Estimates for ideal, clean interfaces

| crystal | theory | remark | result |
|---|---|---|---|
| Pm-3n Mo3Ge(111) on Pm-3m LaPb3(100) | ML-estimated r2SCAN+rVV10 | - | interface separation energy 2.5 J/m² |
| orthorhombic calcium titanate (100) with a tetragonal copper gallium telluride (110) overlayer | ML-estimated r2SCAN+rVV10 | - | interface separation energy 0.4 J/m² |
| Fm-3m Cu(100) on F-43m BeTe(111)B | ML-estimated r2SCAN+rVV10 | this method failed a lab check: work of separation | interface separation energy 1.4 J/m² |
| rhombohedral RbLuO2(0001) with a cubic copper(I) iodide (110) overlayer | ML-estimated r2SCAN+rVV10 | - | interface separation energy 0.4 J/m² |
| P4/mmm MnPt(101) on Cmcm YGe3(010) | ML-estimated r2SCAN+rVV10 | - | interface separation energy 3 J/m² |
| orthorhombic dicalcium silicate (010) with a hexagonal tungsten carbide (11-20) overlayer | ML-estimated r2SCAN+rVV10 | this method failed a lab check: work of separation | interface separation energy 1.7 J/m² |
| orthorhombic yttrium fluoride (010) with an orthorhombic YGe(010) overlayer | ML-estimated r2SCAN+rVV10 | this method failed a lab check: work of separation | interface separation energy 0.8 J/m² |
| hexagonal tantalum disulfide (0001) with a monoclinic Pt3Si(11-1) overlayer | ML-estimated r2SCAN+rVV10 | - | interface separation energy 1.7 J/m² |
| Imm2 Cu2GeTe3(010) on Pnnm InS(010) | ML-estimated r2SCAN+rVV10 | this method failed a lab check: work of separation | interface separation energy 0.6 J/m² |
| R-3m LiPb(10-11) on I-4 BPO4(100) | ML-estimated r2SCAN+rVV10 | this method failed a lab check: work of separation | interface separation energy 0.9 J/m² |
| I-42d CuInSe2(110) on F-43m SiGe(110) | ML-estimated r2SCAN+rVV10 | - | interface separation energy 1.8 J/m² |
| P4/mbm YB4(110) on P6222 NbSi2(0001) | ML-estimated r2SCAN+rVV10 | - | interface separation energy 3.3 J/m² |
| orthorhombic RuGa2(001) with a tetragonal Mn2Au(001) overlayer | ML-estimated r2SCAN+rVV10 | this method failed a lab check: work of separation | interface separation energy 3 J/m² |
| cubic strontium telluride (100) with an orthorhombic Nb5B6(010) overlayer | ML-estimated r2SCAN+rVV10 | this method failed a lab check: work of separation | interface separation energy 1.4 J/m² |
| orthorhombic AlO2H(100) with an orthorhombic Y3Ge5(010) overlayer | ML-estimated r2SCAN+rVV10 | this method failed a lab check: work of separation | interface separation energy 0.5 J/m² |
| Pm-3m TiRu(110) on F-43m AgI(110) | ML-estimated r2SCAN+rVV10 | this method failed a lab check: work of separation | interface separation energy 1.6 J/m² |
| tetragonal tin(110) with a monoclinic Ni3Sn4(20-1) overlayer | ML-estimated r2SCAN+rVV10 | - | interface separation energy 2 J/m² |
| tetragonal InGaSb2(100) [zincblende (110)] with a tetragonal OsAl2(001) overlayer | ML-estimated r2SCAN+rVV10 | - | interface separation energy 1.4 J/m² |
| cubic Nb3Te(100) with a cubic NbRh3(100) overlayer | ML-estimated r2SCAN+rVV10 | - | interface separation energy 4.6 J/m² |
| I4/mmm HfH2(112) on Pbca HfO2(001) | ML-estimated r2SCAN+rVV10 | this method failed a lab check: work of separation | interface separation energy 1.8 J/m² |
| cubic tetrairon nitride (100) with a hexagonal pentatitanium trisilicide (0001) overlayer | ML-estimated r2SCAN+rVV10 | - | interface separation energy 4.4 J/m² |
| tetragonal dimolybdenum nitride (101) with a cubic LuMg(100) overlayer | ML-estimated r2SCAN+rVV10 | - | interface separation energy 4.1 J/m² |
| lead(111) in contact with FeSi-structured rhodium silicide (001) | ML-estimated r2SCAN+rVV10 | this method has passed no lab check, and failed one on pairs that react | work of interfacial separation per unit area 1.4 J/m² |
| Fm-3m SrCl2(110) on R-3m Sr2NBr(10-14) | ML-estimated r2SCAN+rVV10 | - | interface separation energy 0.5 J/m² |